Crystal	Space group	Method	Result
monoclinic BaNiFe₄O₇	#9	ML-HSE06	maximum local moment m_max 3.8 μB
Cmc21 WP2(010) on I41md NbP(001)	-	ML-r2SCAN+rVV10	V_CPD 0.8 eV
monoclinic Ba₁₄H₁₉NO₂	#4	ML-r2SCAN+rVV10	conduction-band density-of-states effective mass 3 m_0
triclinic C₂₈H₂₂Cl₄N₂Nb	#2	ML-r2SCAN+rVV10 shifted to the HSE06 gap	α at 589 nm (direct transitions only) 0 per μm